Within ML-DFT (r2SCAN), Sr₂Ru₄AlGe₃ (#115) is found to have an optical absorption per unit volume of a small spherical particle in water between 400 and 700 nm of 19 μm²/μm³.
SrMg₆InTeAu₆ (#189) was studied in ML-DFT (r2SCAN), where its optical absorption per unit volume of a small spherical particle in water between 400 and 700 nm equals 20 μm²/μm³.